Properties predicted by machine learning for materials that may not exist:

| crystal | symmetry | case | method | remark | result |
|---|---|---|---|---|---|
| intermetallic Pt₆AlSn(111) surface | P4/mmm, no. 123 | - | ML-DFT (r2SCAN) | - | electron work function 4.87 eV |
| B₅O₃N₃ | Ama2, no. 40 | - | ML-DFT (r2SCAN) | - | effective mass of electrons 0.71 mₑ |
| I4/mmm MoSi2(110) on P-3m1 SrMg2Sb2(0001), fit 2 | - | - | ML-r2SCAN+rVV10 with HSE06 band edges | this method failed a lab check | n-type Schottky barrier height 0.55 eV |
| Y₂PaFe₂Ge₃C | Immm, no. 71 | - | ML-DFT (r2SCAN) | - | bulk resistivity at room temperature 104 μΩ-cm |
| SiO₂/Sc₂O₃-doped TiO₂ glass (12.8 mol% SiO₂ and 6.4 mol% Sc₂O₃) | - | - | ML-hybrid DFT (HSE06) | a learned potential made the glass | estimated bandgap with tail states 3.97 eV |
| strontium selenide (100) [Fm3̄m]/silicon (110) [Fd3̄m] | - | - | ML-r2SCAN+rVV10 with HSE06 band edges | - | valence band offset of SrSe with respect to Si -1.49 eV |
| Al₂AsS(110) surface | P4/mmm, no. 123 | - | ML-DFT (r2SCAN) | - | electron work function 3.90 eV |
| intermetallic ScHf₃ | Imm2, no. 44 | Sc vacancy diffusion, path: the easiest | ML-r2SCAN on a learned potential's paths | - | E_mig 0.96 eV |
| intermetallic Ca₄Ga₃Sn(001) surface | Pmm2, no. 25 | - | ML-DFT (r2SCAN) | - | energy of hydrogen adsorption with the regularized-restored SCAN (r²SCAN) functional -0.37 eV |
| scandium bismuth titanium sulfide (Sc₂Bi₂Ti₃S₁₂) | P2₁3, no. 198 | - | ML-hybrid DFT (HSE06) | - | ion-clamped dielectric constant 9.4 |
| β-Al0.75Ga1.25O3/β-Al1.25Ga0.75O3 on β-In0.25Ga1.75O3(001) | - | - | an ML model of a dielectric-dependent hybrid+SOC | this method failed a lab check | conduction band offset of β-Al₁.₂₅Ga₀.₇₅O₃ with respect to β-Al₀.₇₅Ga₁.₂₅O₃ 0.44 eV |
| intermetallic HfCu₄Al | F4̄3m, no. 216 | - | ML-PBEsol+SOC | - | bulk resistivity at room temperature 39.1 μΩ-cm |
| fcc Pt | - | Mg as a dilute alloying solute | ML-DFT (r2SCAN) | - | ΔH_sol (elemental solute reference) -2.61 eV |
| calcium bismuth oxide (CaBi₃O₆) | R3̄, no. 148 | - | ML-r2SCAN+rVV10 | - | estimated band gap 0.00 eV |
| niobium gallium phosphide (NbGaP) | P4/nmm, no. 129 | (100) face | ML-RPBE | - | Ead of C using RPBE 2.06 eV |
| Hf₃Zn₆Cu₃Pd₃Rh₅ | P3̄m1, no. 164 | - | ML-hybrid DFT (HSE06) | - | estimated band gap 0.00 eV |
| MgSeO₄(011) surface | Pnma, no. 62 | - | ML-r2SCAN+rVV10 | - | specific surface energy 0.72 J/m2 |
| tantalum (110) on top of potassium bromide (001) (rock salt type) | - | - | ML-r2SCAN+rVV10 with HSE06 band edges | - | n-type Schottky barrier height 1.53 eV |
| nickel germanide (Ni₅Ge₃) | C2/c, no. 15 | (313̄) face | ML-DFT (r2SCAN) | - | electron work function 4.85 eV |
| SrCu15O10 | C2 | (20-3) surface | ML-DFT (r2SCAN) | - | specific surface energy 0.71 J/m2 |
| 1L-ZrNCl supported on lead (100) | - | - | ML-r2SCAN+rVV10 | - | unrelaxed separation energy per unit area 0.28 J/m2 |
| cerium copper antimonide (Ce₃Cu₃Sb₄) | I4̄3d, no. 220 | v_Cu | ML-DD-RSH-CAM | further charges may be stable | trap level Et − Ev (0/-1) 0.06 eV |
| Sr₂Mg₁₇ScIn₂Si | F4̄3m, no. 216 | - | ML-DFT (r2SCAN) | - | unscreened plasma frequency 2.90 eV |
| Ba₂Ga₂Co₇Ge₂As₂₅ | P3m1, no. 156 | - | ML-DFT (r2SCAN) | - | unscreened plasma frequency 1.44 eV |
| ytterbium iron carbide (YbFeC₂) | P6₃/mmc, no. 194 | (0001) face | ML-DFT (r2SCAN) | - | specific surface energy 1.97 J/m2 |
| LaSc₀.₇₅Al₀.₂₅O₃/CaSn₀.₅Hf₀.₅O₃ heterojunction, pseudomorphic on LaAl₀.₇₅Ga₀.₂₅O₃(001) | - | - | an ML model of a dielectric-dependent hybrid+SOC | this method failed a lab check | valence band offset of LaAl₀.₂₅Sc₀.₇₅O₃ with respect to CaHf₀.₅Sn₀.₅O₃ 0.79 eV |
| ZnAlO(BO₃) | Ccc2, no. 37 | Mg_Al, under the most favorable growth conditions for the defect | ML-r2SCAN with HSE06 band edges | further charges may be stable | defect formation energy at mid-gap 1.31 eV |
| LaInGeSe₄ | P2₁, no. 4 | - | ML-r2SCAN+rVV10 | - | effective mass of a hole (m*h) 0.67 mₑ |
| MgAg/InAlP₂ (110) | - | - | ML-DFT (r2SCAN) | - | specific interfacial energy 0.35 J/m2 |
| NaCl-type FeN | - | - | ML-DFT (r2SCAN) | - | static dielectric constant κ 75 |
| Si₀.₇Nd₀.₃O₁.₈₅/indium arsenide | - | - | ML-r2SCAN with hybrid band edges | a learned potential made the glass; this method failed a lab check; 4f levels left out | conduction band discontinuity (Si₀.₇Nd₀.₃O₁.₈₅ relative to InAs) 4.37 eV |
| zinc platinum iridium oxide (ZnPtIrO₆) | P3̄1c, no. 163 | - | ML-DFT (r2SCAN) | - | G 56 GPa |